Estimates, from a fitted model

# ML-estimated volume per atom V₀ [Å³ per atom]; ML-estimated formation enthalpy per atom [eV/atom]
Na2SrVU2O9: 13.68, -3.09
KUC4O11: 14.75, -1.93
Rb2ThP2O8: 15.86, -3.04
PuIr3: 16.90, -0.54
U3Tl2Cl4O20: 17.13, -1.51
BaNpInH5F5: 13.06, -2.09